Pd6Co5Sn [Cmcm] was studied in ML-r2SCAN, where its plasma frequency equals 4.77 eV.